| compound | theory | remark | n-type SBH [eV] |
|---|---|---|---|
| chromium (100) contact on gold(I) iodide (001) | ML-r2SCAN+rVV10 with HSE06 band edges | this method failed a lab check | 1.56 |
| titanium trialuminide (101) contact on barium peroxide (110) | ML-r2SCAN+rVV10 with HSE06 band edges | this method failed a lab check | 0.72 |
| PtIn2 (111) contact on cubic cadmium selenide (110) | ML-r2SCAN+rVV10 with HSE06 band edges | this method failed a lab check | 0.14 |
| YCo5 (0001) contact on bismuth selenide (0001) | ML-r2SCAN+rVV10 with HSE06 band edges | this method failed a lab check | -0.60 |
| PtCoO2 (01-12) contact on zinc monoantimonide (001) | ML-r2SCAN+rVV10 with HSE06 band edges | this method failed a lab check | 0.52 |
| P6222 TaGe2(10-10) on Cmcm CaPtO3(110) | ML-r2SCAN+rVV10 with HSE06 band edges | this method failed a lab check | 1.92 |
| Pm-3m ScAl3(111) on Ia-3 Dy2O3(110) | ML-r2SCAN+rVV10 with HSE06 band edges | this method failed a lab check; 4f levels left out | 1.44 |
| niobium phosphide (001) contact on calcium orthostannate (010), lattice match 4 | ML-r2SCAN+rVV10 with HSE06 band edges | this method failed a lab check | 0.70 |